Machine-learning estimates for real and hypothetical materials

## GaTe₁₆MoC₁₅S₂ [Cm]
ML-r²SCAN+D4 results
bulk modulus B: 21.2 GPa

## ScY₂N₂ [R3̄m]
ML-r²SCAN+rVV10 results
ΔE_f: -1.66 eV per atom

## Si–Al–La–B–O glass (20.5 at.% Si, 7.2 at.% Al, 6.8 at.% La, 1.4 at.% B and 64.1 at.% O)
ML-r²SCAN+rVV10 results
remark: a learned potential made the glass
density (d): 3.30 g/cm3

## RbLi₂OsBr₈ [P1̄]
ML-HSE results
predicted bandgap energy: 1.31 eV

## YHoAlCrO₆ [P2₁/c]
ML-r²SCAN+U results
ΔE_f: -3.49 eV per atom

## ZnO₃ [Imm2]
ML-r²SCAN results
remark: without LO-TO splitting
highest-frequency Γ mode without LO–TO splitting: 1042 cm^-1

## amorphous SiO₂/HfO₂ interface with 10.9×10¹⁴ zirconium atoms per cm² added as an oxide layer
ML-r²SCAN results
remark: a learned potential made the glass; this method failed a lab check; the HfO2 is largely crystalline
threshold voltage shift: -0.091 V

## bilayer LuPS4
ML-r²SCAN+rVV10 results
remark: this method failed a lab check
W_sep: 0.228 J/m²

## film of MgTiO₃(011̄2) on Ni₃C(101̄4)
ML-r²SCAN+rVV10 results
remark: this method failed a lab check
ideal work of separation: 2.03 J/m²

## Mg₂TiGaCo [C222]
ML-HSE results
predicted bandgap energy: 0.00 eV

## C₁₄H₁₆O₂Sn [P1]
ML-r²SCAN+rVV10 results
ΔE_f: -0.13 eV per atom

## CdMg₂O₃(111) [Cc]
ML-r²SCAN+rVV10 results
IP: 5.46 eV